ML-DD-RSH-CAM gives hafnium-site niobium in Hf<sub>3</sub>SnO<sub>8</sub> (P2) (remark: further charges may be stable) an acceptor level (0/−) above E<sub>v</sub> of 5.5 eV. ML-r²SCAN gives TiAgAu (Pnma) an estimated E<sub>g</sub> of 0.0 eV. ML-r2SCAN+rVV10 gives the (210) surface of K2PtH6 (Fm-3m) a surface energy of 0.3 J m⁻². ML-r²SCAN predicts that amorphous SiO<sub>2</sub>-Ta<sub>2</sub>O<sub>5</sub> (molar ratio 68.4:31.6) (remark: a learned potential made the glass) has a ΔE<sub>f</sub> of -2.9 eV/atom.